Estimated by a model fitted to DFT

[surrogate HSE06] alpha-GaN, calcium substituting for gallium paired with lanthanum at a gallium site: charge-conserving binding energy for Ca_Ga(-1) + La_Ga(0) → Ca_Ga–La_Ga(-1) = -0.03 eV